Machine-learning estimates, not calculations

ML-HSE06 run on cubic BAs, nearest-neighbor pair of oxygen replacing an arsenic atom and magnesium replacing a boron atom (remark: shallow levels aren't counted) finished: -1/-2 level relative to the VBM = 1.81 eV
ML-estimated HSE06 run on monoclinic HfO2 (space group P21/c), one Se atom in place of a host O atom adjacent to substitutional F on the O site finished: equilibrium binding energy at the conduction band's bottom = 0.86 eV